Approximate values: calculated results with some random noise added.

Approximate r2SCAN | Mg migration by the vacancy mechanism in BeO (P63mc, wurtzite, on Be's site, paired with a vacancy of Be, charge -2) | upper-bound migration barrier for 3D percolation | 1.22 eV
Property: barrier height for holes going from InSe to KNdS2; system: P63/mmc InSe(0001) on R-3m KNdS2(0001) (remark: 4f levels left out); approximate r2SCAN+rVV10 with HSE06 band edges value: about -1.15 eV.
Turning to Ta diffusing interstitially in 3C-silicon carbide (q=+4, unpaired electrons: 1), the approximate r2SCAN 3D migration energy barrier Em amounts to about 2.12 eV.
Using approximate r2SCAN, we find that the minimum computed energy of the pair at 4.57 Å relative to the pair at its shortest separation (total charge 0) for a zinc–oxygen divacancy in wurtzite zinc(II) oxide is about 0.92 eV.
Entry for a CdCl2/YOBr van der Waals heterostructure: approximate r2SCAN+rVV10 with HSE06 band edges barrier height for electrons going from YOBr to CdCl2 = about -1.21 eV.
Within the approximate r2SCAN+rVV10 with HSE06 band edges approximation, the barrier height for electrons going from HfZrO4 to RbI for RbI(100) (Fm-3m) on HfZrO4(001) (P21) [ferroelectric hafnia (100)] takes the value 0.61 eV.
The predicted E_seg relative to the bulk for Sn_Si at the a-Ti0.33Si0.67/Si contact (plane 2, site 2, 4 Si neighbours, sample 4), using approximate HSE06 + SOC, is about 0.02 eV.
Going by approximate HSE06, the binding energy Eb (positive if bound) for EF at midgap for In on Ga's site next to interstitial H in beta-Ga2O3 (C2/m) should be 0.30 eV.
The approximate r2SCAN with HSE06 band edges number for the n-type Schottky barrier of the GaP(110)/Na interface (remark: this method failed a lab check: a barrier's change between two contacts on one III–V crystal; this method failed a lab check: a barrier's change between two nitrides or other such compounds on Si or Ge) is 0.87 eV.
The approximate LDA (Quantum ESPRESSO, on a learned potential's structure) result for the segregation energy normalized by the number of defects of a Σ5(310) GB in Mo with interstitial S at site 1 is -2.4 eV.
What does approximate HSE06 (Ansatz, unrelaxed, spin: True) give for the E_seg relative to the bulk of B_Si at the a-Ti0.50Si0.50/Si contact (plane 3, site 1, 4 Si neighbours, sample 5)? about -1.1 eV.
